Compound, Symmetry, Method, Hole effective mass [mₑ]
RbAuH4, #2, ML-DFT-r2SCAN, 1.5